Estimated by a model fitted to DFT

Crystal & Functional & Remark & W_sep [J/m²] \\
\hline
Fe(110) on top of Y-terminated YB2(0001) & estimated r²SCAN+rVV10 & this method has passed no lab check, and failed one on pairs that react & 3.24 \\
film of orthorhombic PtSi(011) on orthorhombic NbB(111) & estimated r²SCAN+rVV10 & - & 3.22 \\
I4/mmm WSi2(110) on F-43m GaP(110) & estimated r²SCAN+rVV10 & this method failed a lab check: work of separation & 1.7 \\
film of orthorhombic BaAg2(011) on cubic CuI(100) & estimated r²SCAN+rVV10 & this method failed a lab check: work of separation & 0.9 \\
film of hexagonal V2AlC(10-10) on rhombohedral Ca2AsI(10-14) & estimated r²SCAN+rVV10 & this method failed a lab check: work of separation & 0.94 \\
film of TaN(10-11) (P-6m2) on orthorhombic LaRh(010) & estimated r²SCAN+rVV10 & - & 2.59 \\
film of tetragonal CaWO4(112) on orthorhombic Ba2ZnSb2(010) & estimated r²SCAN+rVV10 & - & 0.75 \\
Re(0001) on top of Mo-terminated SrMoO3(001) & estimated r²SCAN+rVV10 & this method has passed no lab check, and failed one on pairs that react & 2.83 \\
film of hexagonal Ru(0001) on cubic Y2C3(110) & estimated r²SCAN+rVV10 & - & 2.89 \\
film of cubic Li3Sb(100) on cubic NaBr(100) & estimated r²SCAN+rVV10 & - & 0.43 \\
film of cubic Ta(110) on orthorhombic Co2Si(100) & estimated r²SCAN+rVV10 & - & 5.44 \\
Cu(001) on SiC(10−10) (4H structure) & estimated r²SCAN+rVV10 & this method failed its lab check & 2.93 \\
film of cubic V3Sb(111) on cubic Co2MnSi(111) & estimated r²SCAN+rVV10 & - & 5.35 \\
film of tetragonal TiAl3(001) on tetragonal AlInP2(001) [zincblende (100)] & estimated r²SCAN+rVV10 & this method failed a lab check: work of separation & 2.22 \\
film of cubic ThGe(100) on hexagonal CdSe(10-10) & estimated r²SCAN+rVV10 & this method failed a lab check: work of separation & 0.93 \\
film of hexagonal MgB2(10-11) on hexagonal Ta5N6(0001) & estimated r²SCAN+rVV10 & - & 2.73 \\
Fm-3m Rb2TeCl6(100) on Fm-3m KF(100) & estimated r²SCAN+rVV10 & - & 0.16 \\
film of hexagonal MoSe2(0001) on cubic Mg3NF3(100) & estimated r²SCAN+rVV10 & - & 0.42 \\
film of cubic NbIr3(100) on orthorhombic NiB(111) & estimated r²SCAN+rVV10 & - & 4.96 \\
Cmcm ZrTe5(010) on R-3m Bi(0001) & estimated r²SCAN+rVV10 & - & 0.31 \\
film of tetragonal TiAl3(101) on hexagonal FeSn(0001) & estimated r²SCAN+rVV10 & - & 3.41 \\
film of orthorhombic BaPd(010) on hexagonal SrPd5(10-10) & estimated r²SCAN+rVV10 & - & 2.15 \\
Ag(111) on ZnO(11−20) (wurtzite structure) & estimated r²SCAN+rVV10 & this method failed a lab check: a work of adhesion's change between two substrates & 1.02 \\
film of cubic Co2FeAl(100) on orthorhombic PbZrO3(100) & estimated r²SCAN+rVV10 & this method failed a lab check: work of separation & 1.08 \\